Estimates, from a fitted model

# ML-estimated enthalpy of formation [eV per atom]; ML-estimated atomic volume [Å³]; ML-estimated microhardness [HV]; ML-estimated shear modulus [GPa]; ML-estimated melting temperature T_m [K]
Ce$_2$Cl$_6$O$_{19}$: -0.73, 14.93, 176, 11.5, 460
Cu$_4$H: 0.09, 10.16, 397, 45.9, 1100
K$_3$GdMn$_2$I$_4$Cl$_6$: -1.80, 32.6, 82, 8.6, 850
Ti$_3$Mn$_4$ (space group I4/mmm, tetragonal): -0.26, 13.85, 787, 70, 1500
Fe$_2$S$_3$: -0.54, 15.86, 307, 37.9, 1200
Re0.4W0.6O3: -1.91, 13.61, 813, 92, 1500
TbAl$_3$: -0.46, 19.54, 315, 49.5, 1600
Sc$_3$GaFeB$_8$: -0.74, 9.90, 2061, 159, 2200